Estimated by a model fitted to DFT

## CuRhO₂ (101̄4)/AgLaOS (001) stack
ML-predicted r²SCAN+rVV10 results
work of separation (WoS): 1.09 J/m^2